Machine-learning estimates, not calculations

TaRu(101) deposited on TaNi$_{3}$(100) / ML-r²SCAN+rVV10 / interfacial work of separation 5.05 J m-2
Ir$_{2}$P(111) deposited on Pt$_{2}$Te$_{3}$(0001) / ML-r²SCAN+rVV10 / interfacial work of separation 2.02 J m-2
I41/amd WB(112) on F-43m ScAuSn(100) / ML-r²SCAN+rVV10 (remark: this method failed a lab check: work of separation) / interfacial work of separation 2.57 J m-2
Pmn21 WTe2(001) on C2/c BiVO4(110) / ML-r²SCAN+rVV10 (remark: this method failed a lab check: work of separation) / interfacial work of separation 0.34 J m-2